Estimates for ideal, clean interfaces

[surrogate r2SCAN+rVV10] rhombohedral Pt2Te3 (0001)/orthorhombic HfTe5 (010) stack: ideal work of separation = 0.26 J m⁻²
[surrogate r2SCAN+rVV10] N-terminated ε-TaN-type TaN (11−21)/Mg (0001) interface (remark: this method has passed no lab check, and failed one on pairs that react): ideal work of separation = 2.22 J m⁻²
[surrogate r2SCAN+rVV10] orthorhombic Y4C5 (010)/orthorhombic Ca2Sn (100) stack (remark: this method failed a lab check: work of separation): ideal work of separation = 1.42 J m⁻²
[surrogate r2SCAN+rVV10] hexagonal NbN (10-10)/anti-ThCr2Si2-type Gd2BiO2 (001) stack: ideal work of separation = 2.89 J m⁻²
[surrogate r2SCAN+rVV10] cubic TbHg (100)/hexagonal MoN (10-10) stack: ideal work of separation = 3.69 J m⁻²
[surrogate r2SCAN+rVV10] C11b TaNi2 (112)/hexagonal TaSi2 (10-10) stack: ideal work of separation = 4.58 J m⁻²
[surrogate r2SCAN+rVV10] hexagonal Nb2GaC (0001)/orthorhombic ZnSiN2 (010) stack (remark: this method failed a lab check: work of separation): ideal work of separation = 3.59 J m⁻²
[surrogate r2SCAN+rVV10] body-centered cubic Ta (110)/orthorhombic ZrSi (001) stack: ideal work of separation = 3.63 J m⁻²
[surrogate r2SCAN+rVV10] hexagonal Zn (10-10)/cubic LiBr (100) stack (remark: this method failed a lab check: work of separation): ideal work of separation = 0.34 J m⁻²
[surrogate r2SCAN+rVV10] Pm-3m ErMg(110) on Pm-3m Ba3SnO(110): ideal work of separation = 0.91 J m⁻²
[surrogate r2SCAN+rVV10] P-6m2 MoP(0001) on P-62m Pd2Si(0001): ideal work of separation = 4.41 J m⁻²
[surrogate r2SCAN+rVV10] P4/mmm TaRu(101) on P-3m1 TiS2(0001) (remark: this method failed a lab check: work of separation): ideal work of separation = 2.47 J m⁻²
[surrogate r2SCAN+rVV10] P42/mnm CoGa3(111) on P63/mmc AuSn(0001): ideal work of separation = 2.24 J m⁻²
[surrogate r2SCAN+rVV10] hexagonal SrAg5 (10-10)/B1 NdTe (100) stack: ideal work of separation = 1.1 J m⁻²
[surrogate r2SCAN+rVV10] trigonal Ti2O (0001)/cubic LaB6 (111) stack: ideal work of separation = 4.09 J m⁻²
[surrogate r2SCAN+rVV10] MgCu2-type ZrW2 (110)/D03 LaMg3 (100) stack: ideal work of separation = 3.09 J m⁻²
[surrogate r2SCAN+rVV10] Pmmn Cu3Al(001) on P4/mmm MnPd(001): ideal work of separation = 3.25 J m⁻²
[surrogate r2SCAN+rVV10] body-centered cubic Na (100)/hexagonal Ru2B3 (10-11) stack: ideal work of separation = 1.67 J m⁻²
[surrogate r2SCAN+rVV10] P42/nmc HfO2(101) on Fm-3m SnF3(111): ideal work of separation = 0.94 J m⁻²
[surrogate r2SCAN+rVV10] F-43m BN(110) on C2/c LuNbO4(010): ideal work of separation = 1.72 J m⁻²
[surrogate r2SCAN+rVV10] cubic ZnSe (111)B/α-CaF2 (111) stack: ideal work of separation = 0.55 J m⁻²
[surrogate r2SCAN+rVV10] cubic V3Sn (100)/tetragonal Ca4As2O (001) stack (remark: this method failed a lab check: work of separation): ideal work of separation = 1.37 J m⁻²
[surrogate r2SCAN+rVV10] hexagonal AlB2 (0001)/hexagonal MoS2 (0001) stack (remark: this method failed a lab check: work of separation): ideal work of separation = 0.48 J m⁻²
[surrogate r2SCAN+rVV10] hexagonal CrSb (10-10)/hexagonal Ho (10-10) stack: ideal work of separation = 2.46 J m⁻²